ML-r2SCAN+rVV10 with HSE06 band edges gives cubic Sc2O3(110) contacted by trigonal NiTe2(0001) (remark: this method failed a lab check) a Schottky barrier to the conduction band of 3.36 eV.

ML-r²SCAN gives MgZr/a-HfSiO4 (remark: a learned potential made the glass; this method failed a lab check) a metal gate effective work function of 3.70 eV.

ML-r2SCAN+rVV10 gives non-crystalline Si0.79Y0.21OxNy (N/(N+O) = 0.27) (remark: a learned potential made the glass) a ΔEf of -2.58 eV per atom.

ML-r2SCAN, quasi-harmonic to first order gives Mg2SiO4 (space group Fd-3m) a r2SCAN-calculated average linear thermal expansivity at T = 300 K of 6.7 ppm/K.

an ML model of a dielectric-dependent hybrid+SOC predicts that a Ca0.5Pb0.5Zr0.75Hf0.25O3/KTa0.5Nb0.5O3 heterostructure (substrate: YSc0.25In0.75O3(001)) (remark: this method failed a lab check) has a conduction-band edge of KTa0.5Nb0.5O3 above that of Ca0.5Pb0.5Zr0.75Hf0.25O3 of -2.10 eV.

ML-HSE06 predicts that CuO3Tm (space group No. 167) (remark: 4f levels left out) has an estimated band gap of 1.95 eV.

ML-r2SCAN+rVV10 with HSE06 band edges predicts that monoclinic Ga4GeO8(001) on a cubic Ge(100) substrate has a valence-band edge of Ga4GeO8 above that of Ge of -3.74 eV.

ML-r²SCAN predicts that BaCd/a-HfSiO4 (remark: a learned potential made the glass) has a work per unit area to separate the interface without relaxation of 2.05 J/m^2.

ML-r²SCAN predicts that B4SeY3 (space group No. 194) has a ΔEf of -0.99 eV per atom.

ML-r²SCAN predicts that the (001) facet of AlTaZn (space group No. 129) has a workfunction of 4.09 eV.

ML-r2SCAN+rVV10 gives non-crystalline Se60Si4Te36 (remark: a learned potential made the glass) a Young modulus of 15.2 GPa.

ML-r²SCAN predicts that a ScAu/AlGaSb2(110) Schottky contact has an interfacial energy of 0.23 J/m^2.

an ML model of a dielectric-dependent hybrid+SOC predicts that a β-(Al0.75Ga0.25)2O3/β-(Al0.375Ga0.625)2O3 heterostructure (substrate: β-In0.25Ga1.75O3(010)) (remark: this method failed a lab check) has a valence-band edge of β-Al1.5Ga0.5O3 above that of β-Al0.75Ga1.25O3 of -0.15 eV.

ML-r²SCAN predicts that RuTi/a-Al2O3, with 2 interfacial O atoms per nm² (remark: a learned potential made the glass; this method failed a lab check) has a metal gate effective work function of 4.08 eV.

ML-r²SCAN predicts that Ag5SrZn7 (space group No. 44) has a ΔEf of -0.12 eV per atom.

ML-r2SCAN+rVV10 predicts that NaLiGe4As6O24 (space group Pmma) has a ΔEf of -1.55 eV per atom.